Formula & Space group & Functional & Heat of formation [eV atom⁻¹] \\
\hline
Mg₅Ta₅Ga₂Sb₂ & P4/mmm, No. 123 & ML-r²SCAN & -0.20 \\